Estimates for ideal, clean interfaces

According to surrogate r²SCAN+rVV10, Fm-3m DyH2(111) on Pnma SrH2(001) (remark: this method failed a lab check: work of separation) has a work of separation of 1.08 J/m².
According to surrogate r²SCAN+rVV10, WSi<sub>2</sub> (001) (I4/mmm) deposited on Nb<sub>2</sub>Se (001) (C2/m) has a work of separation of 1.87 J/m².
At the surrogate r²SCAN+rVV10 level, Fm-3m Co2MnGe(100) on Fd-3m YIr2(100) shows a work of separation of 4.02 J/m².
According to surrogate r²SCAN+rVV10, ZnO<sub>2</sub>H<sub>2</sub> (010) (P2<sub>1</sub>2<sub>1</sub>2<sub>1</sub>) deposited on Ba<sub>2</sub>PCl (0001) (R-3m) has a work of separation of 0.89 J/m².
At the surrogate r²SCAN+rVV10 level, Re (10-10) (P6<sub>3</sub>/mmc) deposited on AgGaSe<sub>2</sub> (101) (I-42d) (remark: this method failed a lab check: work of separation) shows a work of separation of 2.26 J/m².
At the surrogate r²SCAN+rVV10 level, Re (10-11) (P6<sub>3</sub>/mmc) deposited on HfB<sub>2</sub> (0001) (P6/mmm) shows a work of separation of 6.08 J/m².
At the surrogate r²SCAN+rVV10 level, FeAs<sub>2</sub> (101) (Pnnm) deposited on Cu<sub>2</sub>ZnGeTe<sub>4</sub> (001) (I-4) shows a work of separation of 1.32 J/m².
According to surrogate r²SCAN+rVV10, LaMg (100) (Pm-3m) deposited on Hf<sub>5</sub>Al<sub>3</sub>N (10-10) (P6<sub>3</sub>/mcm) has a work of separation of 2.29 J/m².
At the surrogate r²SCAN+rVV10 level, TiSi (001) (Pnma) deposited on MoS<sub>2</sub> (0001) (R3m) (remark: this method failed a lab check: work of separation) shows a work of separation of 0.68 J/m².
At the surrogate r²SCAN+rVV10 level, YPt<sub>3</sub> (111) (Pm-3m) deposited on SrZnO<sub>2</sub> (001) (Pnma) (remark: this method failed a lab check: work of separation) shows a work of separation of 1.82 J/m².
According to surrogate r²SCAN+rVV10, Al<sub>3</sub>Sc (111) on top of SrHfO<sub>3</sub> (001) (remark: this method failed a lab check: a work of adhesion's change between two substrates) has a work of separation of 1.3 J/m².
At the surrogate r²SCAN+rVV10 level, Fm-3m Ag(100) on I-42d AgAlTe2(110) (remark: this method failed a lab check: work of separation) shows a work of separation of 0.93 J/m².
At the surrogate r²SCAN+rVV10 level, ScPt (111) (Pm-3m) deposited on Ir (111) (Fm-3m) shows a work of separation of 3.91 J/m².
According to surrogate r²SCAN+rVV10, TiRe (100) (Pm-3m) deposited on YScO<sub>3</sub> (100) (Pnma) (remark: this method failed a lab check: work of separation) has a work of separation of 2.34 J/m².
At the surrogate r²SCAN+rVV10 level, LaMg (100) (Pm-3m) deposited on YCu<sub>5</sub> (10-10) (P6/mmm) shows a work of separation of 2.33 J/m².
At the surrogate r²SCAN+rVV10 level, YGe<sub>3</sub> (001) (Cmcm) deposited on YSi<sub>2</sub> (11-20) (P6/mmm) shows a work of separation of 1.7 J/m².
According to surrogate r²SCAN+rVV10, NaRhO<sub>2</sub> (0001) (R-3m) deposited on Si (110) (Fd-3m) has a work of separation of 0.92 J/m².
At the surrogate r²SCAN+rVV10 level, AcH<sub>2</sub> (110) (Fm-3m) deposited on AgGaSe<sub>2</sub> (101) (I-42d) (remark: this method failed a lab check: work of separation) shows a work of separation of 1.48 J/m².
At the surrogate r²SCAN+rVV10 level, Pm-3m VRh3(100) on Fm-3m Ir(100) shows a work of separation of 7.51 J/m².
At the surrogate r²SCAN+rVV10 level, CuZn (110) on top of KMgF<sub>3</sub> (110) (remark: this method failed a lab check: a work of adhesion's change between two substrates) shows a work of separation of 0.43 J/m².
According to surrogate r²SCAN+rVV10, Fm-3m HoTe(100) on I4/mmm TiH2(101) has a work of separation of 1.1 J/m².
According to surrogate r²SCAN+rVV10, LaSe (100) (Fm-3m) deposited on HgI<sub>2</sub> (001) (P4<sub>2</sub>/nmc) (remark: this method failed a lab check: work of separation) has a work of separation of 0.8 J/m².
At the surrogate r²SCAN+rVV10 level, PdTe<sub>2</sub> (0001) (P-3m1) deposited on Cs<sub>2</sub>P<sub>3</sub> (111) (Fmmm) (remark: this method failed a lab check: work of separation) shows a work of separation of 0.43 J/m².
At the surrogate r²SCAN+rVV10 level, Ni (001) on top of B-terminated VB<sub>2</sub> (0001) (remark: this method has passed no lab check, and failed one on pairs that react) shows a work of separation of 5.17 J/m².